Surrogate-model predictions

ML-estimated HSE06 run on monoclinic HfO2, interstitial K paired with a vacancy on the Hf sublattice at nearest-neighbour distance finished: binding energy in the neutral charge state = 6.07 eV
surrogate HSE06 run on 4H-SiC, single W atom replacing Si immediately neighbouring the F_Si substitutional defect finished: energy gain upon F_Si(-2) + W_Si(-1) → F_Si–W_Si(-3) = 1.65 eV